Estimates, from a fitted model

For each compound: ML-estimated specific resistance [μΩ cm]; ML-estimated thermal conductivity [W/(cm K)]; ML-estimated incompressibility [gigapascals]; ML-estimated highest optical phonon frequency [wavenumbers]
Pd2 Pr1 Sb2 = 51 0.158 88 200
Cu2 O1 Zr4 = 154 0.0459 144 430
Mg2 Ni3 P14 Zr18 = 103 0.097 142 390
Al3 Sb1 Si2 Tb3 = 52 0.165 78 360
Er1 Ge2 Rh2 = 48.5 0.186 142 300
Cr1 Nd1 O1 V1 = 257 0.0477 109 460
Sc0.15La2.85InC0.934N0.025 = 154 0.0143 59 340
In4 Ir1 La1 Si2 = 55 0.153 93 320